Surrogate-model predictions

* YPt₃(110) covered by BaMoO₃(100): estimated r2SCAN+rVV10 ideal work of separation 2.5 J m⁻²
* P21/c Ba2TiO4(10-1) on P21/m ZrS3(001): estimated r2SCAN+rVV10 ideal work of separation 0.5 J m⁻²
* silver(100) covered by pentaniobium trisilicide (110): estimated r2SCAN+rVV10 ideal work of separation 2.5 J m⁻²
* P63/m Nb3S4(10-10) on I41/amd Sn(100): estimated r2SCAN+rVV10 ideal work of separation 1.5 J m⁻²
* cubic carbon(110) covered by Cu₂ZnSiTe₄(110): estimated r2SCAN+rVV10 ideal work of separation 1.1 J m⁻²
* Im-3m W(110) on I41/a SrZnF4(101): estimated r2SCAN+rVV10 (remark: this method failed a lab check: work of separation) ideal work of separation 1.4 J m⁻²
* platinum(II) sulfide (100) covered by Mo₃Ga(111): estimated r2SCAN+rVV10 (remark: this method failed a lab check: work of separation) ideal work of separation 3.4 J m⁻²
* calcium pyroniobate (110) covered by Gd₃GaO₆(110): estimated r2SCAN+rVV10 ideal work of separation 1.1 J m⁻²
* Y(0001) on KMgF3(110) (cubic perovskite structure): estimated r2SCAN+rVV10 (remark: this method failed a lab check: a work of adhesion's change between two substrates) ideal work of separation 0.9 J m⁻²
* aluminum antimonide (110) covered by niobium arsenide (101): estimated r2SCAN+rVV10 (remark: this method failed a lab check: work of separation) ideal work of separation 1.7 J m⁻²
* titanium monoselenide (101̄0) covered by hafnium nitride (100): estimated r2SCAN+rVV10 ideal work of separation 1.1 J m⁻²
* MgAu(110) covered by lanthanum bismuthide (100): estimated r2SCAN+rVV10 ideal work of separation 1.3 J m⁻²
* Cmmm Nb5B6(010) on Im-3m Na(110): estimated r2SCAN+rVV10 ideal work of separation 1.3 J m⁻²
* P6/mmm YGa2(0001) on C2/m As2Te3(001): estimated r2SCAN+rVV10 (remark: this method failed a lab check: work of separation) ideal work of separation 2.6 J m⁻²
* tantalum ditelluride (201̄) covered by NbRh₃(111): estimated r2SCAN+rVV10 ideal work of separation 1.8 J m⁻²
* film of cerium(111) on magnesium oxide (001): estimated r2SCAN+rVV10 (remark: this method failed a lab check: a work of adhesion's change between two substrates) ideal work of separation 0.9 J m⁻²